formula & space group & theory & result \\
\hline
NaFe$_{2}$Bi$_{2}$TeO$_{9}$ & P2$_{1}$/c, monoclinic & ML-r2SCAN meta-GGA & predicted bandgap energy 0.4 eV \\
CdReLaH6 & F-43m & ML-r2SCAN meta-GGA & CBM effective mass 1.0 m_e \\